melt-quenched amorphous (Al2O3)0.778(SiO2)0.148(Ga2O3)0.074 by ML-r²SCAN with HSE06's shift (remark: a learned potential made the glass; this method failed a lab check) => predicted Tauc bandgap Eg 5.20 eV
melt-quenched amorphous (HfO2)0.516(SiO2)0.22(Bi2O3)0.099(TiO2)0.165 by ML-r²SCAN with HSE06's shift (remark: a learned potential made the glass; this method failed a lab check) => predicted Tauc bandgap Eg 4.16 eV
amorphous Ti41Al34Zr25 oxynitride with 7% N by ML-r²SCAN with HSE06's shift (remark: a learned potential made the glass; this method failed a lab check) => predicted Tauc bandgap Eg 3.90 eV
melt-quenched amorphous (SiO2)0.723(SrO)0.23(Al2O3)0.047 by ML-r²SCAN with HSE06's shift (remark: a learned potential made the glass; this method failed a lab check) => predicted Tauc bandgap Eg 6.52 eV
melt-quenched amorphous (La2O3)0.55(HfO2)0.45 by ML-r²SCAN with HSE06's shift (remark: a learned potential made the glass; this method failed a lab check) => predicted Tauc bandgap Eg 5.19 eV
melt-quenched amorphous Hf0.55Al0.45O0.779N0.664 by ML-r²SCAN with HSE06's shift (remark: a learned potential made the glass; this method failed a lab check) => predicted Tauc bandgap Eg 3.66 eV
melt-quenched amorphous Zr66Te34 by ML-r²SCAN with HSE06's shift (remark: a learned potential made the glass; this method failed a lab check) => predicted Tauc bandgap Eg 2.42 eV
melt-quenched amorphous (Ta2O5)0.603(TiO2)0.347(Nb2O5)0.05 by ML-r²SCAN with HSE06's shift (remark: a learned potential made the glass; this method failed a lab check) => predicted Tauc bandgap Eg 4.38 eV
melt-quenched amorphous (Y2O3)0.57(In2O3)0.43 by ML-r²SCAN with HSE06's shift (remark: a learned potential made the glass; this method failed a lab check) => predicted Tauc bandgap Eg 3.44 eV
melt-quenched amorphous In48Sc7Si45 by ML-r²SCAN with HSE06's shift (remark: a learned potential made the glass; this method failed a lab check) => predicted Tauc bandgap Eg 1.05 eV
melt-quenched amorphous P36Se64 by ML-r²SCAN with HSE06's shift (remark: a learned potential made the glass; this method failed a lab check) => predicted Tauc bandgap Eg 1.74 eV
melt-quenched amorphous (La2O3)0.538(SnO2)0.431(CaO)0.031 by ML-r²SCAN with HSE06's shift (remark: a learned potential made the glass; this method failed a lab check) => predicted Tauc bandgap Eg 4.21 eV
melt-quenched amorphous Si0.83B0.11La0.06O0.244N1.114 by ML-r²SCAN with HSE06's shift (remark: a learned potential made the glass; this method failed a lab check) => predicted Tauc bandgap Eg 4.55 eV
amorphous Ta63W37 oxide by ML-r²SCAN with HSE06's shift (remark: a learned potential made the glass; this method failed a lab check) => predicted Tauc bandgap Eg 4.14 eV
melt-quenched amorphous Ge9P27Se64 by ML-r²SCAN with HSE06's shift (remark: a learned potential made the glass; this method failed a lab check) => predicted Tauc bandgap Eg 1.72 eV
melt-quenched amorphous Ge15Sb12Te49S24 by ML-r²SCAN with HSE06's shift (remark: a learned potential made the glass; this method failed a lab check) => predicted Tauc bandgap Eg 0.83 eV
melt-quenched amorphous P14Te86 by ML-r²SCAN with HSE06's shift (remark: a learned potential made the glass; this method failed a lab check) => predicted Tauc bandgap Eg 0.48 eV
amorphous Al60Y24Zr16 oxide by ML-r²SCAN with HSE06's shift (remark: a learned potential made the glass; this method failed a lab check) => predicted Tauc bandgap Eg 5.63 eV
amorphous Hf76Si21Ti3 oxide by ML-r²SCAN with HSE06's shift (remark: a learned potential made the glass; this method failed a lab check) => predicted Tauc bandgap Eg 4.88 eV
melt-quenched amorphous (TiO2)0.562(SiO2)0.238(Ta2O5)0.081(WO3)0.119 by ML-r²SCAN with HSE06's shift (remark: a learned potential made the glass; this method failed a lab check) => predicted Tauc bandgap Eg 4.20 eV
melt-quenched amorphous (SiO2)0.688(CaO)0.254(Nb2O5)0.058 by ML-r²SCAN with HSE06's shift (remark: a learned potential made the glass; this method failed a lab check) => predicted Tauc bandgap Eg 4.90 eV
amorphous Ge18Te74Ag8 by ML-r²SCAN with HSE06's shift (remark: a learned potential made the glass; this method failed a lab check) => predicted Tauc bandgap Eg 0.40 eV
melt-quenched amorphous 67WO₃–33SiO₂ (mol%) by ML-r²SCAN with HSE06's shift (remark: a learned potential made the glass; this method failed a lab check) => predicted Tauc bandgap Eg 4.15 eV
amorphous Ge14In11Te75 by ML-r²SCAN with HSE06's shift (remark: a learned potential made the glass; this method failed a lab check) => predicted Tauc bandgap Eg 0.62 eV
melt-quenched amorphous (TiO2)0.551(WO3)0.429(Ta2O5)0.02 by ML-r²SCAN with HSE06's shift (remark: a learned potential made the glass; this method failed a lab check) => predicted Tauc bandgap Eg 4.02 eV
melt-quenched amorphous (Ta2O5)0.424(TiO2)0.485(Bi2O3)0.091 by ML-r²SCAN with HSE06's shift (remark: a learned potential made the glass; this method failed a lab check) => predicted Tauc bandgap Eg 4.19 eV
melt-quenched amorphous (ZrO2)0.52(TiO2)0.459(La2O3)0.02 by ML-r²SCAN with HSE06's shift (remark: a learned potential made the glass; this method failed a lab check) => predicted Tauc bandgap Eg 4.27 eV
melt-quenched amorphous In23Ag14Si5Se58 by ML-r²SCAN with HSE06's shift (remark: a learned potential made the glass; this method failed a lab check) => predicted Tauc bandgap Eg 1.19 eV
melt-quenched amorphous Si0.71B0.29O1.108N0.498 by ML-r²SCAN with HSE06's shift (remark: a learned potential made the glass; this method failed a lab check) => predicted Tauc bandgap Eg 5.48 eV
a-Mg81In10Ga9 by ML-r²SCAN with HSE06's shift (remark: a learned potential made the glass; this method failed a lab check) => predicted Tauc bandgap Eg 1.91 eV
amorphous Te56La34Zr10 oxide by ML-r²SCAN with HSE06's shift (remark: a learned potential made the glass; this method failed a lab check) => predicted Tauc bandgap Eg 3.81 eV
melt-quenched amorphous (MgO)0.773(Y2O3)0.227 by ML-r²SCAN with HSE06's shift (remark: a learned potential made the glass; this method failed a lab check) => predicted Tauc bandgap Eg 4.82 eV